# Estimates from a network trained on simulations for known or invented materials

Li<sub>6</sub>MgTe<sub>4</sub> [P4<sub>2</sub>/nmc], P<sub>Te</sub> center | an ML model of the study of a defect (r2SCAN, against HSE06's band edges, with one trapped carrier's self-interaction removed) (remark: further charges may be stable) | defect's formation energy in mid-gap, under the growth that favours it: 0.62 eV
Ba<sub>6</sub>In<sub>3</sub>SbO<sub>10</sub>F<sub>4</sub> [Cc] | ML-r²SCAN | hole mass: 2.29 m_e
NaSbO<sub>3</sub>/KTa<sub>x</sub>Nb<sub>1−x</sub>O<sub>3</sub> (x = 0.5) heterojunction, pseudomorphic on Ba<sub>0.5</sub>Ca<sub>0.5</sub>GeO<sub>3</sub>(001) | an ML model of a dielectric-dependent hybrid+SOC (remark: this method failed a lab check) | electron barrier from the first layer into the second: 0.35 eV
Ho<sub>3</sub>Be<sub>9</sub>Tc<sub>2</sub>Ru<sub>4</sub>O<sub>27</sub> [Cmc2<sub>1</sub>] | ML-r2SCAN and HSE06 | static permittivity: 15.6
Mo3Mn on amorphous HfO2 | ML-r²SCAN (remark: a learned potential made the glass; this method failed a lab check) | effective work function: 3.85 eV
amorphous Sb30In11S59 | ML-r2SCAN+rVV10 (remark: a learned potential made the glass) | Young's modulus: 25.5 GPa
Mg3ZnS4 [P-43m], N on S's site | ML-r2SCAN+rVV10 with HSE06 band edges (remark: further charges may be stable) | transition level above valence band (0/-1): 1.20 eV
RbNbO<sub>3</sub> [P4mm] | ML-r²SCAN | energy of formation: -2.71 eV per atom
CuAlSeS [I2<sub>1</sub>2<sub>1</sub>2<sub>1</sub>], Mg<sub>Cu</sub> center, at the defect's most favorable μ limit | ML-r2SCAN with HSE06 band edges (remark: further charges may be stable) | formation energy with Fermi level in mid gap: 0.77 eV
NdFeIn [P-62m] | ML-r²SCAN | bulk modulus: 67 GPa
TiN(001) on CaWO4(001) (scheelite structure) | ML-r2SCAN+rVV10 with HSE06 band edges | electron barrier: 0.58 eV
amorphous Nd0.6Hf0.4O1.7 on 4H-SiC | ML-r2SCAN with hybrid band edges (remark: a learned potential made the glass; this method failed a lab check; 4f levels left out) | electron barrier: 0.30 eV
Ba<sub>2</sub>Bi<sub>2</sub>O<sub>2</sub>S<sub>3</sub> [P6<sub>3</sub>/m] | ML-r²SCAN | electronic permittivity by r2SCAN: 6.97
amorphous Bi<sub>2</sub>O<sub>3</sub>-SiO<sub>2</sub> (molar ratio 72.4:27.6) | ML-r²SCAN (remark: a learned potential made the glass) | static dielectric constant: 23.5
Tl (10-10)–1L BiOCl interface | ML-r2SCAN+rVV10 with HSE06 band edges (remark: this method failed a lab check) | electron barrier: -0.38 eV
Pd<sub>3</sub>Se<sub>2</sub> [C222] | ML-r2SCAN+rVV10 | energy of formation: -0.27 eV per atom
amorphous SnO<sub>2</sub>–In<sub>2</sub>O<sub>3</sub>–Ga<sub>2</sub>O<sub>3</sub>–Al<sub>2</sub>O<sub>3</sub> (56.1 mol% SnO<sub>2</sub>, 23.7 mol% In<sub>2</sub>O<sub>3</sub>, 14.4 mol% Ga<sub>2</sub>O<sub>3</sub>, 5.8 mol% Al<sub>2</sub>O<sub>3</sub>) | ML-r2SCAN+rVV10 (remark: a learned potential made the glass) | Young's modulus: 121 GPa
SnCH4Br [Pbca] | ML-HSEsol | estimated band gap: 3.65 eV
Sc<sub>2</sub>PtGa<sub>3</sub> [Cm], (20-1) surface plane | ML-RPBE | adsorption energy of H by RPBE: -0.16 eV
MgHfIn<sub>2</sub> [P4/mmm], (001) surface plane | ML-r²SCAN | work function: 3.78 eV
PbHf<sub>x</sub>Ti<sub>1−x</sub>O<sub>3</sub> (x = 0.25)/BaTiO<sub>3</sub> heterojunction, pseudomorphic on SrTiO<sub>3</sub>(001) | an ML model of a dielectric-dependent hybrid+SOC (remark: this method failed a lab check) | electron barrier from the first layer into the second: 0.00 eV
SrRuZn<sub>3</sub> [Pnma] | ML-r²SCAN | energy of formation: -0.17 eV per atom
LaAlO<sub>3</sub> [Pnma] | ML-HSE06 | electronic permittivity: 4.12
Mn<sub>3</sub>Re<sub>4</sub>As<sub>4</sub>W<sub>3</sub> [Pnma] | ML-r²SCAN | energy of formation: -0.04 eV per atom